# Values estimated by a neural network for possibly hypothetical materials (not first-principles results)

- Sn(101) contact to single-layer WSi₂N₄: ML-r²SCAN+rVV10 unrelaxed work of separation 0.29 J/m²
- K₆Li₉Sb₉Ir₂O₃₄ [P1̄, No. 2]: ML-PBEsol+U (remark: without LO-TO splitting) top optical phonon 744 cm-1
- Mo₃HSF₂₃ [I4mm, No. 107], (107) slab: ML-r²SCAN ionization energy 9.81 eV
- Na(110)/Na₂O(111) interface, coincidence cell 2: ML-r²SCAN+rVV10 with HSE06 band edges (remark: this method failed a lab check) electron barrier 1.16 eV
- ZrHfY₂O₇ [Imm2, No. 44], (110) slab, from the bulk band edges: ML-r²SCAN ionization energy 6.31 eV
- NaLu2Se3 [P63/mmc], (0001) surface: ML-r²SCAN work function 1.44 eV
- amorphous Si₀.₅₆Y₀.₃Al₀.₁₄OxNy (N/(N+O) = 0.39): ML-r²SCAN with HSE06's shift (remark: a learned potential made the glass; this method failed a lab check) predicted Tauc gap 4.73 eV
- Ge₁₋ₓSnₓ (x = 0.0625)/Si₁₋ₓGeₓ (x = 0.9375), coherently strained to (001)-oriented InP: ML-HSE06 + SOC (remark: this method failed a lab check) electron barrier from the first layer into the second 0.10 eV
- PdZr₄C₃ [P6₃/mmc, No. 194], neutral V_C center, C-rich chemical potentials: ML-r²SCAN defect formation energy 1.78 eV
- MgGd₂SrO₅ [P4/mbm, No. 127]: ML-r²SCAN predicted band gap 3.38 eV
- CuZn(110)/LiNbO₃(112̄0) (lithium niobate structure) stack: ML-r²SCAN+rVV10 with HSE06 band edges electron barrier 0.75 eV
- bcc W, Si as a dilute alloying solute: ML-r²SCAN heat of solution from its element 0.53 eV
- Au₅PtCa₆ [Cmmm, No. 65]: ML-r²SCAN predicted band gap 0.00 eV
- Y₅B₂ [Cmmm, No. 65]: ML-r²SCAN energy of formation -0.19 eV/atom
- cobalt in palladium at 600 K: ML-r²SCAN free energy of segregation to grain boundaries -0.17 eV
- MgLiSi₃As₅ [Pna2₁, No. 33], lithium diffusion via vacancies, ion charge: 1, path: the easiest: ML-r²SCAN+rVV10 on a learned potential's paths migration barrier 0.68 eV
- SnS(100) on LaNbO₄(010): ML-r²SCAN+rVV10 (remark: this method failed a lab check) work of separation 0.40 J/m²
- a-SiO₂/(Ag,Nb)O_x/a-HfO₂ (Ag:Nb = 75:25 in the interlayer): ML-r²SCAN (remark: a learned potential made the glass; this method failed a lab check; the HfO2 is largely crystalline) threshold shift -0.860 V
- yttrium in iridium at 600 K: ML-r²SCAN free energy of segregation to grain boundaries -1.48 eV
- CrSc₂C₃ [Immm, No. 71]: ML-r²SCAN+rVV10 predicted band gap 0.00 eV
- crystalline Hf3Al on amorphous HfO2 with 2 O/nm² between them: ML-r²SCAN (remark: a learned potential made the glass) unrelaxed work of separation 3.77 J/m²
- Bi₁₆ScGdAs₆Te₁₈ [P1, No. 1]: ML-r²SCAN+rVV10 predicted band gap 0.51 eV
- W₂La₅O₁₂ [C2/m, No. 12], (001) slab: ML-r²SCAN surface energy 0.95 J/m2
- NbBe₂AlAs [P4/nmm, No. 129]: ML-r²SCAN predicted band gap 0.00 eV
- Sc₂Mg₃Y₄Se₁₂ [C2, No. 5]: ML-r²SCAN+rVV10 bulk modulus 59 GPa
- Ni₉TiHf₂ [P4/mmm, No. 123]: ML-HSE06 predicted band gap 0.00 eV
- β-Ga₂O₃/β-AlInₓGa₁₋ₓO₃ (x = 0.25), coherently strained to (010)-oriented β-In₀.₂₅Ga₁.₇₅O₃: an ML model of a dielectric-dependent hybrid + SOC (remark: this method failed a lab check) electron barrier from the first layer into the second 0.62 eV
- PtCaTeO₆ [P312, No. 149]: ML-r²SCAN hole mass 4.5 m_e
- β-(InₓGa₁₋ₓ)₂O₃ (x = 0.25)/β-(AlₓGa₁₋ₓ)₂O₃ (x = 0.125), coherently strained to (001)-oriented β-Ga₂O₃: an ML model of a dielectric-dependent hybrid + SOC (remark: this method failed a lab check) electron barrier from the first layer into the second 0.52 eV
- amorphous Al₀.₈Si₀.₁₂B₀.₀₈OxNy (N/(N+O) = 0.45): ML-r²SCAN+rVV10 (remark: a learned potential made the glass) Young's modulus 187 GPa
- amorphous As₄₈Ge₅₂: an ML model of a learned potential density 4.87 g/cm³
- La₄Te₁₂W₅Au₆Se₈ [I4̄, No. 82], 300 K: ML-r²SCAN+rVV10 isotopically pure lattice thermal conductivity 0.57 W/(m K)